Predictions of a model fitted to DFT for materials that may not exist.

When CsNbBr3Cl3 [R3m] is calculated with ML-r2SCAN+rVV10 shifted to the HSE06 gap, the birefringence at long wavelengths is 0.020. When F10Fe6MnO5 [P1] is calculated with ML-r2SCAN+U+rVV10 shifted to the HSE06 gap, the birefringence at long wavelengths is 0.21. We ran ML-r2SCAN+rVV10 shifted to the HSE06 gap on HgMgS2 [Pmn21] and found that its birefringence at long wavelengths is 0.05. When AlCl4In [Pnna] is calculated with ML-r2SCAN+rVV10 shifted to the HSE06 gap, the birefringence at long wavelengths is 0.020. When O6Ra3Sn2Sr [P-3m1] is calculated with ML-r2SCAN shifted to the HSE06 gap, the birefringence at long wavelengths is 0.07. We ran ML-r2SCAN shifted to the HSE06 gap on B2LaNa3O6 [P21/c] and found that its birefringence at long wavelengths is 0.04. We ran ML-r2SCAN+rVV10 shifted to the HSE06 gap on Cs6SrBr8 [R-3] and found that its birefringence at long wavelengths is 0.0023. When BiGdO3 [I-42d] is calculated with ML-r2SCAN shifted to the HSE06 gap, the birefringence at long wavelengths is 0.026. We ran ML-r2SCAN shifted to the HSE06 gap on BiF5Zn [C2/c] and found that its birefringence at long wavelengths is 0.03. We ran ML-r2SCAN+rVV10 shifted to the HSE06 gap on As2CeF2O6 [P-3m1] and found that its birefringence at long wavelengths is 0.13. We ran ML-r2SCAN shifted to the HSE06 gap on Ag6Cl2SSe [P1] and found that its birefringence at long wavelengths is 0.13. We ran ML-r2SCAN shifted to the HSE06 gap on GaMgNO [Pca21] and found that its birefringence at long wavelengths is 0.04.